Approximate values from a learned model for materials that may not exist.

Formula; Symmetry; Functional; Elastic shear modulus [GPa]
yttrium hafnium bismuth germanide Y3Hf2Bi2Ge; Cmcm, no. 63; ML-r²SCAN; 46.4